Machine-learning estimates, not calculations

| Compound | Functional | Remark | Result |
|---|---|---|---|
| Y(0001) on SiO2(100) (rutile structure) | surrogate r2SCAN+rVV10 | this method failed a lab check: a work of adhesion's change between two substrates | interface separation energy 1.8 J m-2 |
| bcc W(110) with a TiSi$_{2}$(111) (Fddd) overlayer | surrogate r2SCAN+rVV10 | - | work of separation per unit area 4.1 J m-2 |
| tetragonal Ba$_{2}$ZnN$_{2}$(001) with a rhombohedral Ni$_{3}$Se$_{2}$(10$\bar{1}$1) overlayer | surrogate r2SCAN+rVV10 | this method failed a lab check: work of separation | work of separation per unit area 0.9 J m-2 |
| cubic V$_{3}$Si(110) with a γ′-Cu$_{3}$Al(100) overlayer | surrogate r2SCAN+rVV10 | - | work of separation per unit area 3.9 J m-2 |
| film of Zn(0001) on Hf-terminated HfB$_{2}$(0001) (aluminium diboride type) | surrogate r2SCAN+rVV10 | this method has passed no lab check, and failed one on pairs that react | interface separation energy 3.1 J m-2 |
| fcc Pd(111) with a C15 NdMg$_{2}$(111) overlayer | surrogate r2SCAN+rVV10 | - | work of separation per unit area 3.9 J m-2 |
| InSe(0001) (P$\bar{6}$m2) with an α-BaCu$_{2}$S$_{2}$(101) overlayer | surrogate r2SCAN+rVV10 | - | work of separation per unit area 0.3 J m-2 |
| rhombohedral CuAlO$_{2}$(11$\bar{2}$0) with a zinc-blende AlSb(100) overlayer | surrogate r2SCAN+rVV10 | - | work of separation per unit area 1.2 J m-2 |
| cubic AlP(111)A with a trigonal Ti$_{2}$O(0001) overlayer | surrogate r2SCAN+rVV10 | this method failed a lab check: work of separation | work of separation per unit area 3.2 J m-2 |
| Pm-3m HoTl(111) on Imma BaAg2(011) | surrogate r2SCAN+rVV10 | - | work of separation per unit area 1.4 J m-2 |
| R-3m MoB2(10-14) on Fm-3m Cs2GeF6(111) | surrogate r2SCAN+rVV10 | this method failed a lab check: work of separation | work of separation per unit area 0.5 J m-2 |
| film of Al(001) on CoSi(110) (FeSi type) | surrogate r2SCAN+rVV10 | this method has passed no lab check, and failed one on pairs that react | interface separation energy 2.4 J m-2 |